Task: estimate the ML-r²SCAN+SOC result for PbTe2S6 (#12).
Answer: valence spin splitting coefficient α 0.000 eV Å